Estimated by a model fitted to DFT

## 4H-SiC (P63mc), vanadium (V, which isn't a vacancy) on Si's site next to vanadium (V, which isn't a vacancy) on Si's site
estimated HSE06 results
E_bind (energy cost of separating the pair) for vanadium_Si^0 + vanadium_Si^0 -> (vanadium_Si-vanadium_Si)^0: 0.48 eV